# Properties predicted by machine learning for materials that may not exist

Au(111) on NbB(010) (CrB structure) was studied in ML-r2SCAN+rVV10, where its spacing equals 2.23 Å.

MnPd(110) with a Ti$_{2}$AlN(0001) overlayer was studied in ML-r2SCAN+rVV10, where its contact potential equals 0.67 eV.